Task: estimate the ML-r2SCAN meta-GGA result for Zn/Rb site exchange in RbZnIn$_2$P$_3$ (space group No. 131) (charge: 0).
Answer: formation energy of a close antisite pair 2.69 eV

Task: estimate the ML-r2SCAN meta-GGA result for Fe/Mn site exchange in MnFe$_6$Si$_6$ (space group No. 191) (charge: 0).
Answer: formation energy of a close antisite pair 0.92 eV

Task: estimate the ML-r²SCAN+rVV10 result for As and Ga on each other's sites in Ga2AsP (space group P-4m2) (charge: 0).
Answer: formation energy of a close antisite pair 2.80 eV

Q: What does ML-r2SCAN meta-GGA give for Ta/Na site exchange in Na$_7$TaV$_8$ (space group No. 65) (charge: 0)?
A: The formation energy of a close antisite pair is 1.35 eV.

Q: What does ML-r2SCAN meta-GGA give for Ba/Sn site exchange in Ba$_3$SnGe$_3$Se (space group No. 42) (charge: 0)?
A: The formation energy of a close antisite pair is 2.38 eV.

Q: What does ML-r2SCAN meta-GGA give for Ge/Ni site exchange in CoNi$_5$Ge$_3$ (space group No. 193) (charge: 0)?
A: The formation energy of a close antisite pair is 1.71 eV.

Q: What does ML-r2SCAN meta-GGA give for Ti and Sn on each other's sites in Ti5Sn (space group P-3m1) (charge: 0)?
A: The formation energy of a close antisite pair is 1.18 eV.

Task: estimate the ML-r2SCAN meta-GGA result for Ge/Mg site exchange in Mg$_2$Cd$_4$Ge$_3$ (space group No. 71) (charge: 0).
Answer: formation energy of a close antisite pair 1.24 eV

Q: What does ML-r2SCAN meta-GGA give for Ca/Pt site exchange in SrCa$_4$Pt$_2$ (space group No. 11) (charge: 0)?
A: The formation energy of a close antisite pair is 2.71 eV.

Task: estimate the ML-r2SCAN meta-GGA result for a pair of Fe_Al and Al_Fe antisite defects in SmFe₂Al (space group Pmma) (charge: 0).
Answer: formation energy of a close antisite pair 0.94 eV

Task: estimate the ML-r2SCAN meta-GGA result for Ru/Pd site exchange in Ru$_9$Pd$_7$Sb$_8$ (space group No. 156) (charge: 0).
Answer: formation energy of a close antisite pair 0.04 eV

Task: estimate the ML-r2SCAN meta-GGA result for Ge/Sc site exchange in scandium pyrogermanate (Sc$_2$Ge$_2$O$_7$) (space group No. 227) (charge: 0).
Answer: formation energy of a close antisite pair 3.01 eV

Q: What does ML-r2SCAN meta-GGA give for Te/Au site exchange in AuSb$_4$Te$_7$ (space group No. 164) (charge: 0)?
A: The formation energy of a close antisite pair is 0.79 eV.

Task: estimate the ML-r2SCAN meta-GGA result for N/O site exchange in Lu$_8$Ti$_5$N$_2$O$_2$ (space group No. 12) (charge: 0).
Answer: formation energy of a close antisite pair 0.01 eV

Q: What does ML-r²SCAN+rVV10 give for Ga/S site exchange in gallium(I) sulfide (Ga$_2$S) (space group No. 157) (charge: 0)?
A: The formation energy of a close antisite pair is 1.08 eV.

Task: estimate the ML-r²SCAN+rVV10 result for Al/Ga site exchange in ordered Ga$_{0.875}$Al$_{0.125}$P (space group No. 216) (charge: 0).
Answer: formation energy of a close antisite pair -0.03 eV

Task: estimate the ML-r2SCAN meta-GGA result for Ag and Zn on each other's sites in Sr3Ag2Zn9 (space group Immm) (charge: 0).
Answer: formation energy of a close antisite pair -0.10 eV

Task: estimate the ML-r2SCAN meta-GGA result for Zr/Ni site exchange in NiZrWN$_4$ (space group No. 140) (charge: 0).
Answer: formation energy of a close antisite pair 2.25 eV

Task: estimate the ML-r2SCAN meta-GGA result for Ge and Ni on each other's sites in Ni21Ge2B6 (space group Fm-3m) (charge: 0).
Answer: formation energy of a close antisite pair 1.29 eV

Task: estimate the ML-r2SCAN meta-GGA result for Sr and In on each other's sites in SrIn2O4 (space group P21/c) (charge: 0).
Answer: formation energy of a close antisite pair 1.18 eV

Q: What does ML-r2SCAN meta-GGA give for S/Ga site exchange in Ga$_2$CS (space group No. 122) (charge: 0)?
A: The formation energy of a close antisite pair is 5.85 eV.

Q: What does ML-r2SCAN meta-GGA give for C/B site exchange in ThB$_2$C (space group No. 65) (charge: 0)?
A: The formation energy of a close antisite pair is 1.39 eV.

Task: estimate the ML-r2SCAN meta-GGA result for Y/Pd site exchange in Y$_3$Pd$_{12}$Ag (space group No. 115) (charge: 0).
Answer: formation energy of a close antisite pair 1.62 eV

Q: What does ML-r2SCAN meta-GGA give for Ni/Pt site exchange in Ni$_{13}$Pt$_2$ (space group No. 2) (charge: 0)?
A: The formation energy of a close antisite pair is -0.12 eV.

Task: estimate the ML-r²SCAN+rVV10 result for Cu/Sb site exchange in AgCuSb (space group No. 198) (charge: 0).
Answer: formation energy of a close antisite pair 1.51 eV

Q: What does ML-r²SCAN+U give for K/Mn site exchange in K$_4$MnMo$_4$O$_{15}$ (space group No. 147) (charge: 0)?
A: The formation energy of a close antisite pair is 1.53 eV.

Q: What does ML-r2SCAN meta-GGA give for Nb/Ta site exchange in Li$_8$TaNb$_7$O$_{24}$ (space group No. 146) (charge: 0)?
A: The formation energy of a close antisite pair is -0.10 eV.

Task: estimate the ML-r2SCAN meta-GGA result for Ba and Na on each other's sites in KNa5Ba3O6 (space group P21/m) (charge: 0).
Answer: formation energy of a close antisite pair 1.18 eV

Task: estimate the ML-r2SCAN meta-GGA result for Zr/S site exchange in Zr$_2$AsS (space group No. 162) (charge: 0).
Answer: formation energy of a close antisite pair 5.88 eV

Q: What does ML-r2SCAN meta-GGA give for Zr/Ti site exchange in Dy$_2$Zr$_2$TiRePt$_2$ (space group No. 149) (charge: 0)?
A: The formation energy of a close antisite pair is -0.01 eV.

Task: estimate the ML-r²SCAN+rVV10 result for Cd/Mg site exchange in ordered Mg$_{0.5}$Cd$_{0.5}$Te (space group No. 115) (charge: 0).
Answer: formation energy of a close antisite pair -0.01 eV

Task: estimate the ML-r2SCAN meta-GGA result for Ga/Pr site exchange in Pr$_2$Ga (space group No. 62) (charge: 0).
Answer: formation energy of a close antisite pair 2.06 eV